A fitted model's guesses (not simulated directly).

Compound	Symmetry	System	Functional	Remark	Result
Al–Si–B–O–N glass (27.6 at.% Al, 10.4 at.% Si, 3.8 at.% B, 39 at.% O and 19.2 at.% N)	-	-	ML-r²SCAN	a learned potential made the glass	zero-frequency dielectric constant 8.1
B–Ti–Zr–O–N glass (18.3 at.% B, 14.5 at.% Ti, 5.3 at.% Zr, 52.1 at.% O and 9.9 at.% N)	-	-	ML-r2SCAN with HSE06's shift	a learned potential made the glass; this method failed a lab check	estimated optical band gap (Tauc) 3.69 eV
HfBa₃F₁₀	Cmcm	S_F defect	ML-HSE	further charges may be stable	(+1/0) thermodynamic transition level above the valence band edge 3.72 eV
PaNbS₄	P-6m2	-	ML-r²SCAN	-	bulk modulus B0 35.1 GPa